Provenance: each value below was estimated by a machine-learned model emulating the named method, and none was calculated or measured. Some random noise has been added.

Method: ML-estimated r2SCAN; property: solute segregation energy (energy with the dopant at its preferred interface site less that with it in the semiconductor); structure: Mg substituting for Si at the junction of WSi2 and Si(001) (remark: an idealized interface); value: -2.24 eV.
In the ML-estimated r2SCAN description of As occupying one Ge site at the plane of contact between ZrGe (FeB type) and Ge(001) (remark: an idealized interface), the solute segregation energy (energy with the dopant at its preferred interface site less that with it in the semiconductor) is -1.1 eV.
Question: For a single Nb atom replacing Si immediately neighbouring a single N interstitial in Si (Fd-3m), what is the binding energy (neutral pair relative to its separate neutral parts, positive if bound) in ML-estimated HSE06? Answer: 2.59 eV.
In this work, the segregation energy (dopant energy at the best interface site minus that inside the semiconductor) for Ti at an interstitial site placed at the ZrC-on-Si(110) interface (remark: an idealized interface) at the ML-estimated r2SCAN level is about -2.0 eV.
The ML-estimated r2SCAN+rVV10 data give the relaxed work of separation for the Ag(001)-on-ZrO2(101) (tetragonal zirconia structure) interface carrying 2.9e14 Ti atoms per square centimetre (remark: this method failed a lab check: a work of adhesion's change between two substrates) as about 1.2 J/m2.
Here the neutral-pair binding energy for a pair of adjacent defects in rhombohedral LaAlO3 comprising the Be_La substitutional defect and C at a site normally held by La is given by ML-estimated HSE06 as 3.1 eV.
Property: defect-defect binding energy; system: a single Te vacancy and an interstitial Cr atom in adjacent positions in the zinc-blende ZnTe lattice (remark: all defects neutral); ML-estimated HSE06 value: 1.4 eV.
According to ML-estimated r2SCAN, the segregation energy (dopant energy at the best interface site minus that inside the semiconductor) for an interface between VGe2 and Si(111) containing one C atom in an interstitial position (remark: an idealized interface) equals -2.30 eV.
Note on Mn occupying one Si site immediately neighbouring Ta on the Si sublattice in SiGe (F-43m): pair binding strength (energy by which the neutral pair lies below its separate neutral constituents) with ML-estimated HSE06 is 1.2 eV.
In the case of a pair of adjacent defects in rhombohedral LaAlO3 comprising an extra Li atom between lattice sites and a vacancy left by a missing La atom, the neutral binding energy (referenced to the two isolated neutral defects, positive if pairing is favoured) from ML-estimated HSE06 is about 6.13 eV.
